Rough figures, taken from calculations and perturbed at random

monoclinic HfO2 in P21/c, one Ca atom in place of a host Hf atom in the first coordination shell of Lu on the Hf sublattice | approximate HSE06 (remark: the host may rearrange around Ca_Hf–Lu_Hf(+1); the host may rearrange around Ca_Hf–Lu_Hf(0)) | transition level above valence band (+1/0): 0.15 eV